CsEr6NI12 in R-3, at 300 K
functional: ML-r²SCAN+rVV10
lattice thermal conductivity: 0.51 W/(m K)

As2B6Si3Sn in P21/c, for T = 300 K
functional: ML-r²SCAN
lattice thermal conductivity: 27.0 W/(m K)